{"formula": "Li2CaGe2Te4", "sg": "P1", "xc": "ML-r²SCAN+rVV10", "static k value": 38.5}
{"formula": "GaSiHS", "sg": "Pnma", "case": "(101)-oriented surface, from the bulk band edges", "xc": "ML-r²SCAN+rVV10", "valence band maximum below the vacuum level [eV]": 5.65}
{"formula": "HoTiO3F", "sg": "C2/c", "case": "(110)-oriented surface, from the bulk band edges", "xc": "ML-hybrid DFT (HSE06)", "remark": "4f levels left out", "valence band maximum below the vacuum level [eV]": 7.86}
{"formula": "bilayer TaMn2Te3", "xc": "ML-r²SCAN+rVV10", "remark": "this method failed a lab check", "W_sep [J/m^2]": 0.333}